Surrogate-model predictions

| Formula | Symmetry | Case | Functional | Remark | Result |
|---|---|---|---|---|---|
| zinc-blende GaAs | - | Cd_Ga-Li_i pair | ML-predicted HSE06 | - | binding energy (positive if they attract) (Cd_Ga(-1) + Li_i(+1) → Cd_Ga–Li_i(0)) 0.42 eV |
| alpha-quartz SiO2 | P3221 | Be_Si substitution next to an extra, interstitial hydrogen atom | ML-predicted HSE06 | shallow levels aren't counted | E(+1/0) − E_VBM 0.83 eV |
| 4H-SiC | P63mc | Cl on the C site paired with F at a Si site | ML-predicted HSE06 | - | complex binding energy, Cl_C(+3) + F_Si(+1) → Cl_C–F_Si(+4) 0.94 eV |
| polar orthorhombic HfO2 | - | Lu on Hf's site next to N on O's site | ML-HSE06 | - | binding energy (attraction positive) for Lu_Hf(-1) + N_O(+1) → Lu_Hf–N_O(0) 0.26 eV |
| β-Ga2O3 | - | vacancy of O next to interstitial Be | ML-HSE06 | - | binding energy for E_F pinned at mid-gap -1.01 eV |
| β-Si3N4 | - | Re substituting for Si paired with substitutional Mg on the Si site at nearest-neighbour distance | ML-HSE06 | shallow levels aren't counted | +1/0 thermodynamic level below the CBM 5.14 eV |
| zinc-blende BAs | - | one Cl atom in place of a host As atom as a nearest neighbour of Fe on the B sublattice | surrogate HSE06 | - | equilibrium binding energy at the conduction band's bottom 1.17 eV |
| silicon | - | 0 state of the interstitial Mg atom | ML-predicted r2SCAN | - | migration energy 1.2 eV |